Surrogate-model predictions

When Fm-3m Ac(100) on Pm-3m BaZrO3(100) is calculated with ML-estimated r²SCAN+rVV10 (remark: this method failed a lab check: work of separation), the work of separation W_sep is 2.01 J/m^2.
We ran ML-estimated r²SCAN+rVV10 on Re(0001) on Sc-terminated ScB2(0001) (aluminium diboride type) (remark: this method has passed no lab check, and failed one on pairs that react) and found that its work of separation W_sep is 4.11 J/m^2.